Estimated by a model fitted to DFT

| Formula | Theory | Remark | Ideal work of separation [J m⁻²] |
|---|---|---|---|
| P63/mcm Hf5Al3N(10-10) on Fm-3m Co(110) | ML-estimated r²SCAN+rVV10 | - | 4.15 |
| orthorhombic BaPd (010) on cubic YB6 (110) | ML-estimated r²SCAN+rVV10 | - | 2.09 |
| hexagonal Co (10-11) on tetragonal CrO2 (101) | ML-estimated r²SCAN+rVV10 | - | 2.44 |
| hexagonal Co (10-10) on cubic LaRu2 (111) | ML-estimated r²SCAN+rVV10 | - | 2.99 |
| tetragonal Ta5Si3 (110) on C15 MgCu2 (110) | ML-estimated r²SCAN+rVV10 | - | 3.78 |
| tetragonal W2B (101) on tetragonal CoPt (001) | ML-estimated r²SCAN+rVV10 | - | 5.43 |
| Pm-3m NiAl(111) on F-43m BAs(111)A | ML-estimated r²SCAN+rVV10 | this method failed a lab check: work of separation | 2.87 |
| rhombohedral Sr2NI (10-14) on rhombohedral ZnSnF6 (01-12) | ML-estimated r²SCAN+rVV10 | - | 0.65 |
| Im-3m W(100) on Fm-3m LiCl(100) | ML-estimated r²SCAN+rVV10 | this method failed a lab check: work of separation | 0.67 |
| cubic Fe4N (100) on orthorhombic Pd7Se4 (010) | ML-estimated r²SCAN+rVV10 | - | 3.59 |
| monoclinic Hf2Te (001) on A15 Nb3Au (100) | ML-estimated r²SCAN+rVV10 | - | 2.19 |
| orthorhombic SrRuO3 (010) on cubic CaO (100) | ML-estimated r²SCAN+rVV10 | this method failed a lab check: work of separation | 1.14 |
| P-3m1 CaCd2Sb2(0001) on F-43m TiPtGe(110) | ML-estimated r²SCAN+rVV10 | - | 1.7 |
| tetragonal TaP (103) on orthorhombic Ag3AsS4 (010) | ML-estimated r²SCAN+rVV10 | this method failed a lab check: work of separation | 1.11 |
| Sr (001) bonded to NbC (110) | ML-estimated r²SCAN+rVV10 | this method has passed no lab check, and failed one on pairs that react | 2.42 |
| L12 HfIr3 (111) on monoclinic Nb2O5 (100) | ML-estimated r²SCAN+rVV10 | this method failed a lab check: work of separation | 2.13 |
| cubic TaIr3 (100) on cubic HoTl (110) | ML-estimated r²SCAN+rVV10 | - | 4.09 |
| CsCl-type LiTl (100) on tetragonal Ag2BaGeS4 (001) | ML-estimated r²SCAN+rVV10 | this method failed a lab check: work of separation | 0.94 |
| P4/mmm NbRu(101) on I4/mmm MoSi2(101) | ML-estimated r²SCAN+rVV10 | - | 4.43 |
| TiAl (101) bonded to quartz-structured SiO2 (0001) | ML-estimated r²SCAN+rVV10 | this method failed a lab check: a work of adhesion's change between two substrates | 0.29 |
| Fm-3m Cu(110) on I4/mmm ZrAl3(101) | ML-estimated r²SCAN+rVV10 | - | 3.42 |
| bcc Mo (110) on tetragonal ZrH2 (101) | ML-estimated r²SCAN+rVV10 | - | 3.43 |
| rhombohedral SrCN2 (01-12) on pyrochlore La2Zr2O7 (110) | ML-estimated r²SCAN+rVV10 | - | 0.88 |
| bcc Ra (100) on hexagonal MgB2 (0001) | ML-estimated r²SCAN+rVV10 | - | 2.29 |
| α-Pa (110) on cubic YB12 (111) | ML-estimated r²SCAN+rVV10 | - | 6.41 |
| R-3c GaF3(01-12) on Pmc21 AlGaN2(010) [wurtzite (10-10)] | ML-estimated r²SCAN+rVV10 | - | 1.15 |
| hexagonal YGa2 (0001) on cubic GaAs (111)B | ML-estimated r²SCAN+rVV10 | this method failed a lab check: work of separation | 3.11 |
| L10 NbIr (101) on hexagonal Ti5Si3 (0001) | ML-estimated r²SCAN+rVV10 | - | 4.37 |
| In (101) bonded to rutile-structured GeO2 (110) | ML-estimated r²SCAN+rVV10 | this method failed a lab check: a work of adhesion's change between two substrates | 0.9 |
| antiperovskite Ti3AlN (110) on cubic HfB12 (110) | ML-estimated r²SCAN+rVV10 | - | 5.79 |
| Fm-3m Co2FeAl(111) on P63/mmc Er(10-10) | ML-estimated r²SCAN+rVV10 | - | 4 |
| tetragonal Cu2ZnGeS4 (001) on orthorhombic GeSe (001) | ML-estimated r²SCAN+rVV10 | - | 0.49 |